Predictions of a model fitted to DFT for possibly hypothetical materials (not first-principles results).

ML-HSE06 with spin–orbit coupling run on Zn0.9375Hg0.0625Te/CdSe, pseudomorphic on GaAs(001) (remark: this method failed a lab check) finished: valence band offset of Hg0.0625Zn0.9375Te with respect to CdSe = 1.03 eV
ML-HSE06 with spin–orbit coupling run on Ga0.5625Al0.4375As/Ga0.8125In0.1875P, pseudomorphic on AlP(001) (remark: this method failed a lab check) finished: valence band offset of Al0.4375Ga0.5625As with respect to In0.1875Ga0.8125P = 0.37 eV
ML-HSE06 with spin–orbit coupling run on GaSb0.8125As0.1875/In0.75Al0.1875Ga0.0625P, pseudomorphic on In0.125Ga0.875As(001) (remark: this method failed a lab check) finished: valence band offset of GaAs0.1875Sb0.8125 with respect to In0.75Al0.1875Ga0.0625P = 1.41 eV
ML-HSE06 with spin–orbit coupling run on Al0.75In0.25N/Al0.8125In0.1875N, pseudomorphic on AlN(0001) (remark: this method failed a lab check) finished: valence band offset of In0.25Al0.75N with respect to In0.1875Al0.8125N = 0.14 eV
ML-HSE06 with spin–orbit coupling run on Cd0.5625Zn0.4375Se/GaAs, pseudomorphic on InP(001) (remark: this method failed a lab check) finished: valence band offset of Zn0.4375Cd0.5625Se with respect to GaAs = -0.96 eV
ML-HSE06 with spin–orbit coupling run on In0.6875Al0.3125P0.625Sb0.375/Al0.625Ga0.375P0.3125Sb0.6875, pseudomorphic on InP(001) (remark: this method failed a lab check) finished: valence band offset of In0.6875Al0.3125P0.625Sb0.375 with respect to Al0.625Ga0.375P0.3125Sb0.6875 = -0.05 eV
ML-HSE06 with spin–orbit coupling run on Zn0.3125Hg0.6875Se/Al0.6875In0.3125As, pseudomorphic on InAs0.625P0.375(001) (remark: this method failed a lab check) finished: valence band offset of Hg0.6875Zn0.3125Se with respect to In0.3125Al0.6875As = -0.15 eV
ML-HSE06 with spin–orbit coupling run on Ga0.5625Al0.4375As/GaSb0.25P0.75, pseudomorphic on In0.625Al0.375As(001) (remark: this method failed a lab check) finished: valence band offset of Al0.4375Ga0.5625As with respect to GaP0.75Sb0.25 = -0.30 eV
ML-HSE06 with spin–orbit coupling run on Al0.875In0.125As/In0.4375Al0.1875Ga0.375As, pseudomorphic on InP(001) (remark: this method failed a lab check) finished: valence band offset of In0.125Al0.875As with respect to In0.4375Al0.1875Ga0.375As = -0.26 eV
ML-HSE06 with spin–orbit coupling run on Ga0.4375In0.5625As/Al0.25In0.75P, pseudomorphic on GaAs(001) (remark: this method failed a lab check) finished: valence band offset of In0.5625Ga0.4375As with respect to In0.75Al0.25P = 0.71 eV
ML-HSE06 with spin–orbit coupling run on ZnS0.625Se0.125Te0.25/AlP, pseudomorphic on GaAs(001) (remark: this method failed a lab check) finished: valence band offset of ZnS0.625Se0.125Te0.25 with respect to AlP = 0.16 eV
ML-HSE06 with spin–orbit coupling run on Ga0.5625In0.4375P/CdSe0.4375S0.5625, pseudomorphic on GaSb(001) (remark: this method failed a lab check) finished: valence band offset of In0.4375Ga0.5625P with respect to CdS0.5625Se0.4375 = 0.85 eV